Surrogate-model predictions

| Formula | Symmetry | System | Theory | Binding energy with the Fermi level at the host's own trapped hole's level [eV] |
|---|---|---|---|---|
| beta-Ga2O3 | C2/m | complex of Li replacing a Ga atom and an O atom occupying a Ga site | ML-predicted HSE06 | 0.71 |